Estimates, from a fitted model

# ML-estimated melting temperature T_m [K]; ML-estimated characteristic Debye temperature [K]; ML-estimated enthalpy of formation [eV per atom]; ML-estimated thermal conductivity [W/(m K)]
dysprosium monoselenide (DySe) | 2468 217 -2.08 21
Pm$\bar{3}$m Mg$_3$Ho | 1093 320 -0.11 45
LuBr$_2$ | 1100 152 -1.82 2.6
SrRb$_2$F$_4$ | 1196 257 -3.45 1.6
SmRb$_3$Br$_6$ | 1002 125 -2.11 0.62
Br$_4$OW | 516 132 -0.96 1.0
cesium calcium iodide (CsCaI$_3$) | 925 118 -1.87 0.57
Dy3FeSb4 | 1684 230 -0.90 7.7
Cd$_7$LiAs$_5$ | 1054 200 -0.23 1.7
Dy3P3PbS13 | 1251 244 -1.12 1.0
Pnma CdK$_2$Cl$_4$ | 792 195 -1.91 1.0
Cs$_{0.5}$Rb$_{1.5}$ | 326 50.4 -0.02 30
Fm$\bar{3}$m SmK$_3$Br$_6$ | 959 140 -2.11 0.75
R-3m Pr2Si17 | 1248 474 -0.17 18
Mo$_{0.98}$P$_{0.02}$ | 2773 451 -0.04 110
manganese diphosphide (MnP$_2$) (Pnnm) | 1380 713 -0.46 14
SmNdO$_3$ | 2459 391 -3.77 2.1
Cu$_2$Hf | 1439 283 -0.18 24
cobalt(II) perchlorate (Co(ClO$_4$)$_2$) | 512 313 -0.34 2.4
AuS | 858 143 -0.04 4.1
Ca$_2$Se$_2$Te$_2$Zr | 1579 216 -1.69 1.1
F$_2$ | 78.0 157 -0.22 2.3
Au$_2$CuBr$_8$ | 446 116 -0.25 0.52
Tl$_2$GeAs$_2$S$_6$ | 710 180 -0.32 0.67